Surrogate-model predictions for known or invented materials (not first-principles results):

[ML-DFT (r2SCAN)] orthorhombic Al1 Cr1 Zr1 (Imma): shear modulus = 73 GPa
[ML-DFT (r2SCAN)] triclinic Cd3 Hg4 I16 Zn1 (P1̄) (remark: without LO-TO splitting): top optical phonon = 186 cm⁻¹
[ML-DFT (r2SCAN)] Zn₂₈.₈Sn₁₀.₅Ga₄.₄O₅₆.₃ glass (remark: a learned potential made the glass): static dielectric constant = 13.8
[ML-hybrid DFT (HSE06)] (011) triclinic Bi1 N1 O4 surface (P1̄), from the bulk band edges: ionization potential = 8.18 eV
[ML-r²SCAN+rVV10] PdOs2Te6 (Pbca), (101) surface: work function = 4.79 eV
[ML-DFT (r2SCAN)] crystalline Al3Zr on amorphous HfO2 with 7 O/nm² between them (remark: a learned potential made the glass): unrelaxed work of separation = 2.97 J/m²
[ML-DFT (r2SCAN)] hexagonal Ac4 Cl3 N1 S3 (P6₃mc): static permittivity = 14.6
[ML-HSE06 + spin-orbit coupling] junction between InₓGa₁₋ₓAs (x = 0.9375) and CdₓMg₁₋ₓS (x = 0.25), coherently strained to (001)-oriented GaAs (remark: this method failed a lab check): hole barrier from the first layer into the second = 2.38 eV
[ML-DFT (r2SCAN)] hexagonal Mo1 Ru6 W1 (P6̄m2), paired Ru-on-Mo and Mo-on-Ru antisites, charge: 0: energy to exchange two nearby atoms = -0.19 eV
[ML-r²SCAN+rVV10] Hf₂₂Ta₅.₅Zr₄.₉O₆₇.₆ glass (remark: a learned potential made the glass): Young's modulus = 140 GPa
[ML-r²SCAN with HSE06 band edges] Li2In2GeS6 (Cc), interstitial S (remark: further charges may be stable): transition level above valence band (+1/0) = 0.83 eV
[ML-DFT (r2SCAN)] RbClF6 (R-3): hole mass = 11.2 m_e
[ML-r²SCAN+rVV10] non-crystalline SiHfYON (24.6 at.% Si, 6.9 at.% Hf, 4.7 at.% Y, 51.7 at.% O and 12.1 at.% N) (remark: a learned potential made the glass): formation energy = -2.80 eV/atom
[ML-DFT (r2SCAN)] SmHO (P4/nmm), (111) surface, from the bulk band edges (remark: 4f levels left out): ionization potential = 4.89 eV
[ML-r²SCAN+rVV10 with HSE06 band edges] orthorhombic Hg2 Mg1 S3 (Imm2), substitutional Cr impurity at the Mg site (remark: further charges may be stable): transition level above valence band (+1/0) = 1.13 eV
[ML-r²SCAN+rVV10 with HSE06 band edges] NdCd(100) on top of ZnSe(110), coincidence cell 2 (remark: this method failed a lab check; 4f levels left out): electron barrier = 0.53 eV